GaAs–ZnS heterointerface on GaP(110) by ML-HSE06 + spin-orbit coupling (remark: this method failed a lab check) -> conduction band offset ΔEc (positive if lower in the first layer) 0.19 eV
Mg4ZnSe5 in R3m, Al on Zn's site by an ML model of the study of a defect (r²SCAN+rVV10, against HSE06's band edges, with one trapped carrier's self-interaction removed) (remark: further charges may be stable) -> formation energy of the defect with the Fermi level at mid-gap, under growth conditions that favour it -0.41 eV
a-Al0.73Ca0.16B0.11OxNy (N/(N+O) = 0.8) by ML-r²SCAN+rVV10 (remark: a learned potential made the glass) -> Young's modulus of elasticity 176 GPa
OsNbTa2 in Fm-3m, (111) facet by ML-r²SCAN -> E_surf 3.19 J/m^2